Surrogate-model predictions

wurtzite AlN (P63mc), Sn on Al's site next to a vacancy of Al
functional: ML-estimated HSE06 hybrid DFT
pair binding energy (positive if bound) for ($\mathrm{Sn_{Al}}$-$\mathrm{V_{Al}}$)$^{0}$ from $\mathrm{Sn_{Al}}^{+}$ + $\mathrm{V_{Al}}^{-}$: 1.05 eV